Surrogate-model predictions

[estimated r²SCAN+rVV10] F-43m AlP(111)A on a P63mc MgTe(10-10) substrate: interface separation energy = 0.63 J/m2
[estimated r²SCAN+rVV10] P213 CoSi(100) on a P63/mmc Ta4AlC3(0001) substrate: interface separation energy = 4.48 J/m2
[estimated r²SCAN+rVV10] F-43m ScPdSb(100) on a Pm-3m CsBr(110) substrate: interface separation energy = 0.56 J/m2
[estimated r²SCAN+rVV10] Pm-3m K3AuO(110) on a R-3m RbYS2(10-14) substrate: interface separation energy = 0.33 J/m2
[estimated r²SCAN+rVV10] P63/mmc Ti3AlC2(0001) on Im-3m Na(111): interface separation energy = 1.2 J/m2
[estimated r²SCAN+rVV10] Fm-3m Ac(111) on P63/mmc TaS2(0001): interface separation energy = 2.49 J/m2
[estimated r²SCAN+rVV10] Pm-3m Ti3InN(111) on P63/mmc V2GaC(0001): interface separation energy = 5.13 J/m2
[estimated r²SCAN+rVV10] P42/mnm RuO2(100) on a F-43m CuBr(110) substrate (remark: this method failed a lab check: work of separation): interface separation energy = 0.67 J/m2
[estimated r²SCAN+rVV10] P4/mmm TiAl(001) on a Pnma PdSi(011) substrate: interface separation energy = 3.68 J/m2
[estimated r²SCAN+rVV10] Fm-3m K2PdCl6(111) on a P-3m1 Ac2O3(0001) substrate: interface separation energy = 1.86 J/m2
[estimated r²SCAN+rVV10] Fm-3m Pt(110) on a Fm-3m NaI(110) substrate (remark: this method failed a lab check: work of separation): interface separation energy = 1 J/m2
[estimated r²SCAN+rVV10] Pnma NiGe(001) on a P63/mmc Sr(10-11) substrate: interface separation energy = 2.13 J/m2
[estimated r²SCAN+rVV10] Fm-3m ScSe(100) on a P63/mmc Pt2Si3(10-10) substrate: interface separation energy = 1.69 J/m2
[estimated r²SCAN+rVV10] Pbcn Mo2C(101) on an I41/amd ScVO4(100) substrate (remark: this method failed a lab check: work of separation): interface separation energy = 2 J/m2
[estimated r²SCAN+rVV10] R-3m MgAl2Se4(0001) on Pnma Sr3SiO(100): interface separation energy = 0.46 J/m2
[estimated r²SCAN+rVV10] Ccce AuSn4(010) on a P42/mnm V8N(100) substrate: interface separation energy = 3.16 J/m2
[estimated r²SCAN+rVV10] P212121 BeO2H2(011) on a F-43m GaAs(111)B substrate: interface separation energy = 0.35 J/m2
[estimated r²SCAN+rVV10] Im-3m Na(110) on a Fm-3m TbAs(100) substrate: interface separation energy = 0.86 J/m2
[estimated r²SCAN+rVV10] P-3m1 CaMg2N2(0001) on a Fm-3m Xe(111) substrate: interface separation energy = 0.19 J/m2
[estimated r²SCAN+rVV10] I41/amd Mo2N(001) on a P4/mcc NbTe4(100) substrate: interface separation energy = 1.67 J/m2
[estimated r²SCAN+rVV10] P6/mmm ThIr5(11-21) on a P63/mcm Nb5N6(10-12) substrate: interface separation energy = 3.08 J/m2
[estimated r²SCAN+rVV10] P4/mmm CuAu(101) on a P6/mmm YSi2(10-11) substrate: interface separation energy = 2.09 J/m2
[estimated r²SCAN+rVV10] P6222 TaGe2(0001) on a P-421m BaSe3(100) substrate (remark: this method failed a lab check: work of separation): interface separation energy = 1.66 J/m2
[estimated r²SCAN+rVV10] Pm-3m ErMg(111) on a P63/mmc TaS2(0001) substrate: interface separation energy = 3.05 J/m2
[estimated r²SCAN+rVV10] P6/mmm LaZn5(10-10) on a Cmcm HfTe5(010) substrate: interface separation energy = 1.31 J/m2
[estimated r²SCAN+rVV10] P-6m2 ZrTe(10-11) on a P42/nmc ZrO2(001) substrate (remark: this method failed a lab check: work of separation): interface separation energy = 1.53 J/m2
[estimated r²SCAN+rVV10] Fm-3m Cu(100) on I4/mcm Cr5B3(001): interface separation energy = 4.04 J/m2
[estimated r²SCAN+rVV10] Rh(001) on B-ended ZrB2(0001) (aluminium diboride structure) (remark: this method has passed no lab check, and failed one on pairs that react): work of interfacial separation per unit area = 5.83 J/m2
[estimated r²SCAN+rVV10] Pm-3m VTc(111) on P63/mmc Ho(10-10): interface separation energy = 3.87 J/m2
[estimated r²SCAN+rVV10] C2/m MgV2O6(001) on P42/mnm GeO2(101): interface separation energy = 1.52 J/m2
[estimated r²SCAN+rVV10] Cmcm ScGe2(010) on an I-4 Zr3Te(110) substrate: interface separation energy = 4.29 J/m2
[estimated r²SCAN+rVV10] P4/mmm CuAu(001) on an I4/mmm WSi2(110) substrate: interface separation energy = 3.54 J/m2